This document contains no calculations or measurements, only machine-learned estimates of what each named method would give. Some random noise has been added.

Entry for a single Ta interstitial adjacent to Hf occupying one Al site in zinc-blende AlAs: ML-HSE06 binding energy (separated minus paired, all defects neutral) = about 1.41 eV.
ML-HSE06 puts the neutral-state binding energy for P on the Al sublattice in the first coordination shell of a single Al vacancy in LaAlO3 at 5.68 eV.
This section concerns Al2O3 (C2/m) with Cd occupying one Al site sitting right next to S on the O sublattice, whose binding energy (neutral pair relative to its separate neutral parts, positive if bound) in ML-HSE06 is 0.4 eV.
The binding energy (separated minus paired, all defects neutral) for the nearest-neighbour pair of a single Ru atom replacing In and an extra Zn atom between lattice sites in In2O3 (Ia-3), according to ML-HSE06, is about 0.3 eV.
